{"compound": "SrO₂ (001) (I4/mmm) with a TiN (100) (Fm3̄m) overlayer", "method": "ML-r²SCAN+rVV10 with HSE06 band edges", "remark": "this method failed a lab check", "electron barrier height [eV]": 2.50}